Predictions of a model fitted to DFT for materials that may not exist

U2Tl3BC2O12 [P63/mmc] | ML-DFT (r2SCAN) | mean electron effective mass: 19.1 m_e
a-SiScYAlOx (Si:Sc:Y:Al = 69:20:6:5) | ML-DFT (r2SCAN) (remark: a learned potential made the glass) | estimated gap with tail states: 4.46 eV
CaIn₂S₄(112) [#70] | an ML model of the study of adsorption in HSE06 (starting from r²SCAN's structures) | adsorption energy of S by HSE06: 0.44 eV
β-Al₁.₅Ga₀.₅O₃/β-AlIn₀.₂₅Ga₀.₇₅O₃, pseudomorphic on β-AlGaO₃(001) | an ML model of a dielectric-dependent hybrid + spin-orbit coupling (remark: this method failed a lab check) | hole barrier from the first layer into the second: -0.22 eV
SrS₂(112) covered by Li₂Se(110) | ML-r²SCAN+rVV10 with HSE06 band edges | valence offset (film less substrate): -0.88 eV
a-Si-Al-O-N (cation ratio Si:Al = 82:18, N/(N+O) = 0.07) | ML-hybrid DFT (HSE06) (remark: a learned potential made the glass) | estimated gap with tail states: 5.43 eV
Ta₃Mo₂Si₃(011) [#38] | an ML model of the study of adsorption in HSE06 (starting from r²SCAN's structures) | adsorption energy of H by HSE06: -1.12 eV
Sc4Se3S3 [Imma], neutral S vacancy, S-rich | ML-DFT (r2SCAN) | formation energy: 4.09 eV
PbTiO3/LaGa0.5Sc0.5O3 on Sr0.5Ca0.5HfO3(001) | an ML model of a dielectric-dependent hybrid + spin-orbit coupling (remark: this method failed a lab check) | electron barrier from the first layer into the second: 3.08 eV
NdPt4Mg [F-43m], (110) surface | ML-DFT (r2SCAN) | surface energy: 1.43 J/m2
Hf₅Zn₃Ni₂Ir₁₀ [#162] | ML-DFT (r2SCAN) | formation energy: -0.72 eV/atom
Cu(001) on Sr-terminated orthorhombic perovskite-structured SrHfO₃(010) | ML-r²SCAN+rVV10 with HSE06 band edges | electron barrier: 2.42 eV